Machine-learning estimates for known or invented materials (not calculations).

Q: What does ML-r2SCAN+rVV10 give for ZrNbS4 (zirconium niobium sulfide) (space group C2/m)?
A: The ω_p is 3.32 eV.

Task: estimate the ML-r2SCAN result for intermetallic SrNiPdAl5 (space group Imm2).
Answer: ω_p 5.00 eV

Task: estimate the ML-r2SCAN result for intermetallic FeIrZnIn (space group F-43m).
Answer: ω_p 4.77 eV

Task: estimate the ML-r2SCAN result for TiV14Mo (space group Pmc21).
Answer: ω_p 3.95 eV

Task: estimate the ML-r2SCAN+U result for Hf2Zn3Ni3SnO13 (space group P4/mmm).
Answer: ω_p 0.92 eV

Q: What does ML-r2SCAN give for Cu5 Ni15 Sc4 Si8 (space group F-43m)?
A: The ω_p is 2.45 eV.

Q: What does ML-r2SCAN give for Co7Ni2Te12 (cobalt nickel telluride) (space group P-31m)?
A: The intraband plasma energy at the r2SCAN level is 2.52 eV.

Q: What does ML-r2SCAN give for Sr4AgSn3 (space group Pmm2)?
A: The ω_p is 2.14 eV.

Q: What does ML-r2SCAN give for intermetallic Sc4PdGa3 (space group P4/mmm)?
A: The ω_p is 3.51 eV.

Q: What does ML-r2SCAN give for intermetallic Sc3NbNi3Mo (space group P63/mcm)?
A: The ω_p is 2.76 eV.

Task: estimate the ML-r2SCAN result for intermetallic Ca3Sr4Sn4 (space group I4mm).
Answer: ω_p 0.84 eV

Task: estimate the ML-r2SCAN result for intermetallic Ca2PtAu7 (space group P-4m2).
Answer: ω_p 4.42 eV